All results below come from a machine-learned surrogate that estimates what the named method would give; none is a calculation or measurement. Some random noise has been added.

The surrogate r2SCAN meta-GGA number for the dopant segregation energy (best interface site relative to the semiconductor interior, negative if the interface is preferred) of substitutional P on the Si site at the interface between niobium trialuminide and silicon(111) (remark: an idealized interface) is -1.2 eV.
Note on the Li interstitial at the interface of zirconium digermanide on SiGe(110) (remark: an idealized interface): dopant segregation energy (positive if the dopant prefers the semiconductor interior to every interface site) with surrogate r2SCAN meta-GGA is -0.4 eV.
In surrogate r2SCAN meta-GGA, the segregation energy associated with the AuGa/germanium(110) heterointerface hosting a single Ru interstitial (remark: an idealized interface) is -1.9 eV.
Estimated dopant segregation energy for an interstitial Zn atom at an interface site in the calcium (fcc)/SiGe(100) stack (remark: an idealized interface) (surrogate r2SCAN meta-GGA): -2.7 eV.
The surrogate r2SCAN meta-GGA value of the interface segregation energy (referenced to the dopant inside the semiconductor, negative if the best interface site attracts it) for the B-on-Si substitution where VNi₃ meets silicon(110) (remark: an idealized interface) is about -0.62 eV.
[surrogate r2SCAN meta-GGA] The segregation energy (negative when the best interface site is more stable than a site inside the semiconductor) for titanium monoboride (relaxed from COD 9008946) on silicon(100) with substitutional C on the Si site at the interface (remark: an idealized interface) is about -0.6 eV.
For an interstitial Ni atom sitting between the lanthanum (fcc) film and the silicon(100) surface (remark: an idealized interface), the interfacial dopant segregation energy expected from surrogate r2SCAN meta-GGA is -1.5 eV.
When substitutional Zn on the Si site placed at the RhGa-on-SiGe(110) interface (remark: an idealized interface) is treated with surrogate r2SCAN meta-GGA, the minimum segregation energy (interface minus semiconductor interior, at the most favourable site) is -1.0 eV.
The surrogate r2SCAN meta-GGA number for the segregation energy per dopant atom of the Nb interstitial at an interface site in the titanium digermanide/germanium(111) stack (remark: an idealized interface) is -2.66 eV.
The surrogate r2SCAN meta-GGA prediction for the interface segregation energy (lowest-energy interface site minus semiconductor bulk site) of one B atom in an interstitial position at the interface of germanium(100) with an overlayer of hafnium disilicide (remark: an idealized interface) is -4.46 eV.
The surrogate r2SCAN meta-GGA number for the dopant segregation energy of Ti₅Ge₃ on SiGe(110) with the vanadium interstitial at the interface (remark: an idealized interface) is -2.0 eV.
The interface segregation energy that surrogate r2SCAN meta-GGA assigns to the Al_i defect at the boundary between germanium(100) and a film of zirconium digermanide (remark: an idealized interface) is -3.23 eV.
The surrogate r2SCAN meta-GGA bulk-to-interface transfer energy (dopant energy at the best interface site minus that in the semiconductor) for the Ti₅Sn₃/silicon(100) interface with S on the Si sublattice (remark: an idealized interface) is about -3.2 eV.
With surrogate r2SCAN meta-GGA, the segregation energy (negative when the best interface site is more stable than a site inside the semiconductor) for the zinc (hcp)/silicon(110) interface with Sc at an interstitial site (remark: an idealized interface) is -2.1 eV.
Within the surrogate r2SCAN meta-GGA approximation, the best-site segregation energy for antimony on SiGe(100) with a single F interstitial at the interface (remark: an idealized interface) takes the value about -1.24 eV.
For one Ag atom in an interstitial position at the rhodium silicide/SiGe(110) interface (remark: an idealized interface), the interface segregation energy (lowest-energy interface site minus semiconductor bulk site) at the surrogate r2SCAN meta-GGA level of theory is about -2.25 eV.
Going by surrogate r2SCAN meta-GGA, the interface segregation energy (referenced to the dopant inside the semiconductor, negative if the best interface site attracts it) for an extra Sc atom between lattice sites at the plane of contact between Hf₅Sn₃ and germanium(100) (remark: an idealized interface) should be about -2.5 eV.
For the ScNiSi (relaxed from COD 1523283)/silicon(100) interface with interstitial Ag (remark: an idealized interface), the surrogate r2SCAN meta-GGA segregation energy (dopant energy at the best interface site minus that inside the semiconductor) is -2.3 eV.
